Estimates, from a fitted model

Columns: ML-estimated band gap [eV]; ML-estimated volume per atom [Å³]
scandium silver tin sulfide (ScAgSnS₄) = 1.46, 21.7
barium praseodymium zinc oxide (BaPr₂ZnO₅) = 4.42, 14.93
O₁.₈C₄.₂INF₄ = 3.08, 15.23
La₃AsS₅O₂ [Cc] = 2.58, 21.7
potassium cadmium oxide (K₂Cd₃O₄) = 2.43, 17.06
rubidium selenide (RbSe) = 1.89, 39.7
VAg₃S₃.₉O₀.₁ = 1.30, 23.2
Y3CrCuSe7 = 1.09, 22.5
iron hafnium zirconium selenide (Fe₀.₁₇Hf₀.₉₇Zr₀.₀₃Se₂) = 0.59, 23.7
Zn4GeSe6 = 2.14, 23.3
Pb₂NCl [Pna2₁] = 1.43, 23.5
ordered Mg₀.₅Zn₁.₅CO₄ = 5.29, 10.30
Li₃HO = 4.77, 8.47
Ag₃SbSSe₃ = 1.04, 25.1
K₀.₀₄Na₀.₉₆SbF₆ [Fm-3m] = 4.93, 17.71
barium copper zirconium sulfide (Ba₂Cu₂ZrS₅) = 1.43, 22.3
LiAsP₂ = 1.65, 20.1
Ca₂LaPO₆ = 6.27, 13.36
iridium tin oxide (Ir₀.₂₆Sn₀.₇₄O₂) = 1.94, 11.61
Ni2.42Mn0.58V2O8 = 1.91, 11.13
potassium zinc calcium antimonide (K₂ZnCaSb₂) = 0.89, 31.6
Ga₀.₈₃₂Al₀.₁₆₈As₀.₀₆Sb₀.₉₄ = 0.88, 28.2
FeMn₀.₃₈₄Ni₀.₀₁₆Co₁.₄O₄ = 1.22, 9.97
cesium indium tungsten oxide (CsIn₀.₆₈W₁.₃₂O₆) = 4.40, 19.41
CaMn3P3O12 [Imma] = 2.50, 12.15
Ba3Cs2V4O14 = 3.10, 18.53
zirconium scandium oxide (Zr₀.₉₅Sc₀.₀₅O₁.₉₂₅₉) = 5.41, 11.42
Sr₃As₃.₆₈S₀.₃₂ = 1.05, 28.3
V₀.₉Ta₀.₁SbNi = 0.18, 16.66
Cs(BS₂)₂ [P-1] = 3.17, 24.5
Ga1.9Au0.1Se2.95 = 2.00, 24.7
K₂EuNd₂Sb₆S₁₆ = 1.32, 25.3